Estimated by a model fitted to DFT

ML-estimated r2SCAN+rVV10 predicts that P4$_{2}$/mnm TaO$_{2}$ (101) deposited on Pnnm OsSb$_{2}$ (010) (remark: this method failed a lab check: work of separation) has a work of separation (WoS) of 1.39 J m-2.